We used a machine-learned model to estimate what the named method would give for every value below; these are not calculations or measurements. Some random noise has been added.

In the ML-predicted r2SCAN description of Be occupying one Ge site at the junction of La and Ge(001) (remark: an idealized interface), the interface segregation energy is -1.3 eV.
Density functional theory with ML-predicted r2SCAN puts the best-site segregation energy (interface minus semiconductor interior) for H at an interstitial site where Sb meets Ge(001) (remark: an idealized interface) at -1.21 eV.
System: substitutional N in the interfacial region of Ti5Si3/Ge(110) (remark: an idealized interface); functional: ML-predicted r2SCAN; segregation energy per atom (most stable interface position minus a position inside the semiconductor): -3.94 eV.
[ML-predicted r2SCAN] The segregation energy (energy change on moving the dopant from inside the semiconductor to its most stable interface site) for P on a host lattice site placed at the ScGa3 (relaxed from COD 1523115)-on-Si(110) interface (remark: an idealized interface) is about -0.8 eV.
For a system consisting of Sn on a host lattice site at the buried interface of PdGa-covered Si(110) (remark: an idealized interface), the ML-predicted r2SCAN energy of segregation (dopant at the optimal interface site minus dopant in the semiconductor) is about -0.85 eV.
The interface segregation energy (referenced to the dopant inside the semiconductor, negative if the best interface site attracts it) for one Au atom in an interstitial position at an interface site in the YNi/Si(001) stack (remark: an idealized interface), according to ML-predicted r2SCAN, is about -3.6 eV.
With exchange and correlation described by ML-predicted r2SCAN, the dopant segregation energy for the O_i defect at the buried interface of Ca5Ge3 (relaxed from COD 1525750)-covered SiGe(001) (remark: an idealized interface) is -2.38 eV.
